Task: estimate the ML-r²SCAN+rVV10 result for monolayer h-BN on Co(10-10).
Answer: unrelaxed interfacial cleavage energy 0.53 J m-2

Task: estimate the ML model of a dielectric-dependent hybrid + SOC result for the PbZrO3/CaGe0.5Sn0.5O3 heterojunction, coherently strained to (001)-oriented LaScO3 (remark: this method failed a lab check).
Answer: valence-band edge of PbZrO3 above that of CaSn0.5Ge0.5O3 1.28 eV

Task: estimate the ML-r²SCAN+rVV10 with HSE06 band edges result for Zn(0001) in contact with NaTaO3(120).
Answer: electron barrier height -0.02 eV

Q: What does ML-r2SCAN give for hexagonal Ta3C2Sb (space group P63/mmc, No. 194)?
A: The predicted energy band gap is 0.00 eV.

Q: What does ML-r²SCAN+rVV10 give for amorphous BSe (atomic ratio B:Se = 28:72) (remark: a learned potential made the glass)?
A: The volumetric mass density is 3.70 g/cm3.

Q: What does ML-r²SCAN, without spin-orbit coupling, over all directions give for monoclinic Ca7Hg16CdTe16 (space group P2/m, No. 10)?
A: The conduction-band effective mass is 0.202 m₀.

Task: estimate the ML-r2SCAN result for tetragonal Er2Ni2In (201) (space group P4/mbm, No. 127).
Answer: surface formation energy 1.29 J m-2

Q: What does ML-r2SCAN give for amorphous Hf–B–O–N (35.5 at.% Hf, 3.5 at.% B, 30.5 at.% O and 30.5 at.% N) (remark: a learned potential made the glass)?
A: The static dielectric constant is 23.7.